All values below are estimates from a machine-learned model of what the named method would give, not calculations or measurements. Some random noise has been added.

Our ML-predicted HSE06 estimate of the binding energy (cost of moving the two defects far apart, all species neutral) for the Zn interstitial and the O interstitial side by side in α-quartz SiO2 is about 4.44 eV.
Modelling N occupying one Si site at the junction of ZrMo2 and Si(110) (remark: an idealized interface) with ML-predicted r2SCAN, one finds that the best-site segregation energy is about -3.3 eV.
The predicted bulk-to-interface transfer energy (dopant energy at the best interface site minus that in the semiconductor) for B at an interstitial site at the plane of contact between Mg2La and Si(111) (remark: an idealized interface), using ML-predicted r2SCAN, is -3.89 eV.
According to ML-predicted HSE06, the pair binding energy for substitutional Ta on the Si site paired with the Re-on-Ge substitution at nearest-neighbour distance in SiGe (remark: all defects neutral) equals about 2.3 eV.
The entry for a complex of a single Li atom replacing W and the V_W defect at nearest-neighbour separation in bulk 2H-WSe2 (remark: all defects neutral) records the ML-predicted HSE06 binding energy as 0.1 eV.
Checked the ML-predicted HSE06 defect-pair binding energy (all species neutral, positive for attraction) for the Ga-on-Si substitution and one Se atom in place of a host N atom side by side in Si3N4 (P63/m) and got 4.9 eV.
Modelling the first-neighbour pair formed by Bi occupying one O site and one W atom in place of a host Be atom in BeO with ML-predicted HSE06, one finds that the neutral-pair binding energy is about 4.6 eV.
Checked the ML-predicted HSE06 pair binding energy (neutral charge states, negative if unbound) for the defect formed when the Hf monovacancy captures the N interstitial in HfO2 (P21/c) and got 5.15 eV.
In ML-predicted HSE06, the total complex binding energy (summed formation energies of the neutral constituents minus that of the neutral cluster) associated with a vacancy whose nearest neighbours include one Al and two Te in Si (Fd-3m) is 7.07 eV.
The ML-predicted HSE06 result for the defect-pair binding energy (all species neutral, positive for attraction) of an interstitial Pd atom as a nearest neighbour of S occupying one O site in cuprite Cu2O is 0.35 eV.
Going by ML-predicted r2SCAN+rVV10, the work of separation (relaxed separated slabs minus the joined interface, per unit area, with the impurity on its preferred side) for Rh(111) on Ti-ended Ti3SiC2(0001) (312 MAX structure) with N at 1/4 monolayer coverage trapped beneath the film (remark: this method has passed no lab check, and failed one on pairs that react) should be about 4.6 J/m².
In this work, the full dissociation energy (cost of separating the cluster into a vacancy and individual dopants, all neutral) for a vacancy whose nearest neighbours include two P and two Si in germanium at the ML-predicted HSE06 level is about 2.91 eV.
For a single Sn atom replacing Ge at the interface that Ge(001) forms with ScGe (remark: an idealized interface), the interface segregation energy expected from ML-predicted r2SCAN is 0.27 eV.
